Machine-learning estimates, not calculations

body-centered cubic W(110) on top of trigonal Sm₂O₂Se(011̄1) was studied in ML-predicted r2SCAN+rVV10 (remark: this method failed a lab check: work of separation), where its ideal work of separation (W_sep) equals 1.9 J/m^2.